Estimates, from a fitted model

# ML-estimated thermal conductivity k [W/mK]
Ba3ErRhO6: 1.34
K2BiDyF8: 1.01
Ta0.9Ag0.1MnP: 7.0
RbZnAs: 3.17
In3AgSb2Se2: 1.59
Rb3AlP2: 1.06
ZnFe0.4Os0.6As (Pnma, orthorhombic): 3.13
NaHo(WO4)2: 2.68